Estimated by a model fitted to DFT

## PtSn₂(110) grown on CuInS₂(110)
ML-r2SCAN+rVV10 results
remark: this method failed a lab check: work of separation
work per unit area to separate the interface into two free surfaces: 0.73 J/m2

## P21/m TaSe3(001) on Cmcm NiB(110)
ML-r2SCAN+rVV10 results
work per unit area to separate the interface into two free surfaces: 1.4 J/m2

## hexagonal NbN(101̄1) grown on Ag(110)
ML-r2SCAN+rVV10 results
work per unit area to separate the interface into two free surfaces: 2.54 J/m2

## Pb(111) on MoN(10−11) (δ-MoN structure)
ML-r2SCAN+rVV10 results
remark: this method has passed no lab check, and failed one on pairs that react
reversible work per unit area to separate the interface into two free surfaces: 1.65 J/m2

## Ar(110) grown on Y₃TaO₇(100)
ML-r2SCAN+rVV10 results
work per unit area to separate the interface into two free surfaces: 0.2 J/m2

## P-3m1 TiSe2(0001) on P6/mmm ThIr5(0001)
ML-r2SCAN+rVV10 results
work per unit area to separate the interface into two free surfaces: 1.92 J/m2

## Ibam Ti6Ge5(010) on C2/c YNbO4(010)
ML-r2SCAN+rVV10 results
remark: this method failed a lab check: work of separation
work per unit area to separate the interface into two free surfaces: 1.15 J/m2

## V(110) grown on AgGaS₂(110)
ML-r2SCAN+rVV10 results
remark: this method failed a lab check: work of separation
work per unit area to separate the interface into two free surfaces: 3.03 J/m2

## Ag₃Sn(100) grown on WC(101̄0)
ML-r2SCAN+rVV10 results
work per unit area to separate the interface into two free surfaces: 2.03 J/m2

## Cmc21 MoP2(010) on P6/mmm SrAg5(10-10)
ML-r2SCAN+rVV10 results
work per unit area to separate the interface into two free surfaces: 1.69 J/m2

## NiSb(101̄1) grown on Cu₂ZnGeTe₄(001)
ML-r2SCAN+rVV10 results
remark: this method failed a lab check: work of separation
work per unit area to separate the interface into two free surfaces: 1.66 J/m2

## Hf₃Te₂(001) grown on B₆O(011̄2)
ML-r2SCAN+rVV10 results
remark: this method failed a lab check: work of separation
work per unit area to separate the interface into two free surfaces: 0.93 J/m2